crystal; functional; unrelaxed work of adhesion [J/m2]
Os(101̄0)–1L-MoSi₂N₄ interface; ML-r2SCAN+rVV10; 0.54
monolayer InSe on TiN(100); ML-r2SCAN+rVV10; 0.60
monolayer MoSe2 on In(101); ML-r2SCAN+rVV10; 0.44
monolayer h-BN on TiN(100); ML-r2SCAN+rVV10; 0.41
Mo(110)–1L-Sb₂Te₃ interface; ML-r2SCAN+rVV10; 2.92
Tl(0001)–1L-BiOI interface; ML-r2SCAN+rVV10; 0.36
TaN(110)–1L-SnO interface; ML-r2SCAN+rVV10; 1.92
ZrSiS–1L-BiOI interface; ML-r2SCAN+rVV10; 0.25
Ti₂CCl₂–1L-WSSe (S side down) interface; ML-r2SCAN+rVV10; 0.29
IrTe₂–1L-h-BN interface; ML-r2SCAN+rVV10; 0.25
Sb(0001)–1L-GeSe interface; ML-r2SCAN+rVV10; 0.36
Co(101̄0)–1L-PbI₂ interface; ML-r2SCAN+rVV10; 0.58